Predictions of a model fitted to DFT for materials that may not exist.

Crystal, Symmetry, Case, Theory, Remark, Result
CeS2I2, C2/m, -, ML-r2SCAN+rVV10 shifted to the HSE06 gap, -, long-wavelength index of refraction 2.4
AsPI2N2F2, P-1, -, ML-r2SCAN + spin-orbit coupling, -, conduction-band spin splitting 0 meV
FeSc15O24, C2, -, ML-r2SCAN shifted to the HSE06 gap, -, coefficient of direct absorption for 589 nm light 0 per μm
Nb2Gd4Na2K2O13, C2/c, -, ML-r²SCAN, -, effective hole mass for density of states calculations 8 m₀
Cr4Ti5Rb3O18, Pmm2, -, ML-r2SCAN+U, -, maximum local magnetic moment 2.4 μB
Ti7Al2Si10Ge3, I4/mmm, -, ML-r²SCAN, "probably metallic, and in good metals electrons carry most of the heat", amorphous limit of the lattice thermal conductivity 1.6 W/mK
BaMg2Si2O7, I-4m2, at 300 K, ML-r²SCAN, -, median τph (heat carriers) 3.1 ps
Al5P4O16, P-1, -, ML-r2SCAN+U, -, elastic constant C11 230 GPa